Surrogate-model predictions

bulk 2H-WS2, Al_W-Ca_W pair | ML-predicted HSE06 | energy lowering upon pairing, Al_W(-1) + Ca_W(0) → Al_W–Ca_W(-1): 1.01 eV
bixbyite In2O3, nearest-neighbour configuration of Sr at a site normally held by In and the B-on-In substitution | ML-estimated HSE06 | complex binding energy, B_In(+1) + Sr_In(0) → B_In–Sr_In(+1): 1.06 eV
zircon-type ZrSiO4, La_Zr-Zn_Si pair | ML-HSE06 | neutral binding energy: 0.71 eV
zinc-blende ZnSe (space group F-43m), Al on Zn's site next to Ta on Zn's site | ML-HSE06 | association energy for Al_Zn(+1) + Ta_Zn(+1) → Al_Zn–Ta_Zn(+2): -0.23 eV
wurtzite AlN, Mn on Al's site next to interstitial H | ML-predicted HSE06 | pair binding energy at total charge +2: -0.3 eV
beta-Ga2O3, one B atom in place of a host Ga atom and the O vacancy side by side | ML-estimated HSE06 | energy gain upon B_Ga(0) + v_O(0) → B_Ga–v_O(0): 0.08 eV
beta-Si3N4, complex of a P atom occupying a N site and Se at a N site | ML-estimated HSE06 | binding energy for E_F pinned at the conduction band's bottom: -0.17 eV
Cu2O (space group Pn-3m), Re at a site normally held by Cu with the Na_Cu substitutional defect as its nearest neighbour | ML-predicted HSE06 | equilibrium binding energy at the valence band's top: 0.27 eV
zinc-blende GaSb, Mg on the Ga site paired with a Te atom occupying a Sb site | ML-predicted HSE06 | binding energy of the neutral pair: 1.29 eV
monoclinic HfO2, As on the Hf site paired with Sr replacing a Hf atom | ML-HSE06 | binding energy for E_F pinned at the host's own trapped hole's level: 0.43 eV
anatase TiO2, nearest-neighbour pair of a vacancy left by a missing O atom and an interstitial C atom | ML-HSE06 | binding energy (positive if they attract) (between neutral defects): 1.26 eV
monoclinic ZrO2 (space group P21/c), niobium atom occupying a zirconium site beside substitutional arsenic on the zirconium sublattice | ML-estimated HSE06 | binding energy of the neutral pair: 1.27 eV
cubic Y2O3 (space group Ia-3), Mo_Y substitution next to a molybdenum atom occupying an yttrium site | surrogate HSE06 | association energy for Mo_Y(+1) + Mo_Y(+1) → Mo_Y–Mo_Y(+2): 0.29 eV
Hf0.5Zr0.5O2 in hafnia's polar orthorhombic form, with Hf and Zr in alternate (001) planes, Sr substituting for Hf next to W in place of one Hf atom | estimated HSE06 | binding energy for E_F pinned at the host's own trapped hole's level: -0.23 eV
zinc-blende GaAs, extra Cl atom between lattice sites with an empty Ga lattice site as its nearest neighbour | ML-estimated HSE06 | binding energy (positive if they attract) (v_Ga(-2) + Cl_i(+1) → v_Ga–Cl_i(-1)): 1.93 eV
cubic BN, Mg-on-B substitution immediately neighbouring a single Ga atom replacing N | ML-estimated HSE06 | binding energy (positive if they attract) (Ga_N(+2) + Mg_B(-1) → Ga_N–Mg_B(+1)): 3.33 eV
SiGe, ordered as zinc blende (the real alloy is random), Ag replacing a Si atom paired with Ag in place of one Si atom | ML-HSE06 | binding energy of the neutral pair: 0.34 eV
wurtzite BeO, As replacing a Be atom paired with Li on the Be site | surrogate HSE06 | defect-pair binding energy for As_Be(-3) + Li_Be(-1) → As_Be–Li_Be(-4): -1.52 eV
4H-SiC, As_C-F_C pair | ML-HSE06 | binding energy (positive if they attract) (Fermi level at the conduction band's bottom): 1.71 eV
alpha-quartz SiO2 (space group P3221), S substituting for O adjacent to one Sc atom in place of a host Si atom | ML-HSE06 | charge-conserving binding energy for S_O(0) + Sc_Si(-1) → S_O–Sc_Si(-1): 0.35 eV
diamond cubic Si, extra, interstitial nickel atom beside a missing silicon atom | ML-predicted HSE06 | binding energy for v_Si(-2) + Ni_i(0) → v_Si–Ni_i(-2): 1.5 eV
quartz-type GeO2, I_O-Ti_Ge pair | ML-predicted HSE06 | binding energy (positive if they attract) (I_O(+2) + Ti_Ge(+1) → I_O–Ti_Ge(+3)): 0.96 eV
rock-salt MgO, complex of sodium at a magnesium site and a nickel interstitial | ML-estimated HSE06 | complex binding energy with E_F at the valence band's top: 1.32 eV
hafnon (HfSiO4), F on O's site next to Y on Hf's site | ML-HSE06 | binding energy (Fermi level at the valence band's top): 0.38 eV